Estimates for ideal, clean interfaces

Within ML-r2SCAN+rVV10, Fm-3m LaS(100)/Fd-3m HfW2(100) is found to have a W_sep of 2.16 J m-2.